Estimated by a model fitted to DFT

crystal & space group & system & method & remark & result \\
\hline
alpha-quartz GeO2 & - & Ge on O's site next to Zn on Ge's site & ML-predicted HSE06 & shallow levels aren't counted & (+1/0) level measured from the valence band maximum 2.94 eV \\
α-Al2O3 & - & Mn in interstitial configuration [0] & estimated HSE06 & - & activation energy for migration 2.36 eV \\
rutile TiO2 & - & Ga on the O site paired with a O vacancy in charge state -1 & estimated r2SCAN & - & kinetic barrier to long-range diffusion 2.29 eV \\
β-Ga2O3 & - & Fe_Ga-Cr_i complex & ML-predicted HSE06 & - & binding energy (positive if they attract) (Fe_Ga(0) + Cr_i(+2) → Fe_Ga–Cr_i(+2)) 0.11 eV \\
wurtzite GaN & - & single N interstitial adjacent to the Sc-on-Ga substitution & ML-predicted HSE06 & - & binding energy of the complex formed via Sc_Ga(0) + N_i(-1) → Sc_Ga–N_i(-1) 0.68 eV \\
4H-SiC & P63mc & As on C's site next to vanadium (V, which isn't a vacancy) on Si's site & estimated HSE06 & shallow levels aren't counted & transition level ε(0/1+) measured from the VBM 1.5 eV \\
diamond cubic Si & Fd-3m & Mn interstitial adjacent to Pt substituting for Si & ML-estimated HSE06 & shallow levels aren't counted & CBM-referenced depth of ε(0/-1) 0.19 eV \\
monoclinic ZrO2 & P21/c & Na occupying one Zr site adjacent to a single B atom replacing Zr & ML-predicted HSE06 & shallow levels aren't counted & -1/-2 transition level relative to the CBM (downward) 3.92 eV \\
baddeleyite-type HfO2 & - & complex formed by a Ti substitutional on Hf and a vanadium interstitial & surrogate HSE06 & - & binding energy of the complex for Fermi level at the host's own trapped hole's level (positive = bound) 0.29 eV \\
rock-salt MgO & - & complex of oxygen-site fluorine and a vanadium interstitial defect & ML-predicted HSE06 & - & binding energy (positive if they attract) (F_O(+1) + vanadium_i(+2) → F_O–vanadium_i(+3)) -0.84 eV \\
fluorite CaF2 & - & B(Ca) diffusing via V(Ca) in charge state -1 & estimated HSE06 & - & activation energy for migration 1.5 eV \\
GaSb & F-43m & titanium migration by the interstitial mechanism, zinc-blende, charge +4 & ML-estimated r2SCAN & - & kinetic barrier to long-range diffusion 1.5 eV \\